Surrogate-model predictions

| Compound | Space group | Case | Method | Result |
|---|---|---|---|---|
| ferroelectric orthorhombic hafnium(IV) oxide | - | V_O–B_Hf pair | ML-HSE | binding energy (B_Hf (q = -1) + V_O (q = +1) -> (B_Hf–V_O) (q = 0), energy released on pairing) 1.21 eV |
| gallium(III) antimonide (GaSb) | F-43m | migration of the Be interstitial, zinc-blende, q = +2 | estimated HSE | migration barrier 0.6 eV |